Within ML-DFT-r2SCAN, NiPt₂In₄ in R3̄m, rhombohedral is found to have a predicted band gap Eg of 0.00 eV. Zr (0001) deposited on Ca-terminated CaTiO₃ (010) was studied in ML-r²SCAN+rVV10 (remark: this method failed a lab check), where its ideal work of separation equals 1.83 J m-2.